Estimates, from a fitted model

In the case of RhH2BaO2F3, the room-temperature ML-estimated refractive index is 1.7. In the case of Cs2Ni2SnBr8, the room-temperature ML-estimated refractive index is 1.9.